Estimates from a network trained on simulations for real and hypothetical materials (not simulated directly):

[ML-r2SCAN+rVV10] CaCdTe₂ (space group #166), evaluated at temperature T = 300 K: lattice thermal conductivity κl in the absence of isotopic disorder = 1.32 W/mK
[ML-DFT-r2SCAN] Cd₂GeSnP₄ (space group #1): average LTC at 300 K excluding isotope scattering, from r2SCAN Boltzmann transport calculations = 12.9 W/mK
[ML-DFT-r2SCAN] MgTa2Fe2Cu2O7 (space group C2/m), at 300 K: lattice thermal conductivity κl in the absence of isotopic disorder = 6.6 W/mK
[ML-DFT-r2SCAN] ZnPbN₂ (space group #33), temperature: 300: average LTC at 300 K excluding isotope scattering, from r2SCAN Boltzmann transport calculations = 21.2 W/mK
[ML-r2SCAN+rVV10] MgZn₂S₃ (space group #44), evaluated at temperature T = 300 K: lattice thermal conductivity κl in the absence of isotopic disorder = 18.5 W/mK
[ML-DFT-r2SCAN] Cd₂SnO₄ (space group #14), evaluated at temperature T = 300 K: lattice thermal conductivity κl in the absence of isotopic disorder = 2.77 W/mK
[ML-r2SCAN+rVV10] ZrUPt2Au4O10 (space group P-4m2): average LTC at 300 K excluding isotope scattering, from r2SCAN Boltzmann transport calculations = 7.2 W/mK
[ML-r2SCAN+rVV10] ordered GeTe₀.₂₅Se₀.₇₅ (space group #160): average LTC at 300 K excluding isotope scattering, from r2SCAN Boltzmann transport calculations = 2.32 W/mK
[ML-r2SCAN+rVV10] Cs2MnIn2Po4S (space group P2), at 300 K: lattice thermal conductivity κl in the absence of isotopic disorder = 0.50 W/mK
[ML-r2SCAN+U] AgCrO₂ (space group #166), evaluated at temperature T = 300 K: lattice thermal conductivity κl in the absence of isotopic disorder = 57 W/mK
[ML-r2SCAN+U] Pt₉Rh₆O₂₅ (space group #12), evaluated at temperature T = 300 K: lattice thermal conductivity κl in the absence of isotopic disorder = 50 W/mK
[ML-r2SCAN+U] Mg₂Ni₃O₈ (space group #166), evaluated at temperature T = 300 K: lattice thermal conductivity κl in the absence of isotopic disorder = 34 W/mK
[ML-DFT-r2SCAN] KOH·4H₂O (space group #14), temperature: 300: average LTC at 300 K excluding isotope scattering, from r2SCAN Boltzmann transport calculations = 1.30 W/mK
[ML-DFT-r2SCAN] Cs₂K₆Rb₅H₁₃ (space group #2), evaluated at temperature T = 300 K: lattice thermal conductivity κl in the absence of isotopic disorder = 1.03 W/mK
[ML-r2SCAN+rVV10] Cu₂MnTe₂ (space group #216): average LTC at 300 K excluding isotope scattering, from r2SCAN Boltzmann transport calculations = 2.18 W/mK
[ML-r2SCAN+rVV10] CdGeAsP (space group #24): average LTC at 300 K excluding isotope scattering, from r2SCAN Boltzmann transport calculations = 8.5 W/mK
[ML-DFT-r2SCAN] La₉TbB₁₁H₃O₃₃ (space group #1), evaluated at temperature T = 300 K: lattice thermal conductivity κl in the absence of isotopic disorder = 2.23 W/mK
[ML-DFT-r2SCAN] ordered Ga₀.₂₅Al₁.₇₅O₃ (space group #148), evaluated at temperature T = 300 K: lattice thermal conductivity κl in the absence of isotopic disorder = 19.8 W/mK
[ML-DFT-r2SCAN] BaZrSi2O7 (space group C2), at 300 K: lattice thermal conductivity κl in the absence of isotopic disorder = 4.4 W/mK
[ML-DFT-r2SCAN] NdHO (space group #216), temperature: 300: average LTC at 300 K excluding isotope scattering, from r2SCAN Boltzmann transport calculations = 28.5 W/mK
[ML-r2SCAN+rVV10] CsLiThS3 (space group Cmcm), at 300 K: lattice thermal conductivity κl in the absence of isotopic disorder = 2.14 W/mK
[ML-r2SCAN+rVV10] C6H5K2NaO7 (space group P-1), at 300 K: lattice thermal conductivity κl in the absence of isotopic disorder = 1.19 W/mK
[ML-r2SCAN+rVV10] LiSc₂PSe₂ (space group #70), temperature: 300: average LTC at 300 K excluding isotope scattering, from r2SCAN Boltzmann transport calculations = 5.5 W/mK
[ML-DFT-r2SCAN] Cs₄BaTl₂C₆ (space group #164), evaluated at temperature T = 300 K: lattice thermal conductivity κl in the absence of isotopic disorder = 1.39 W/mK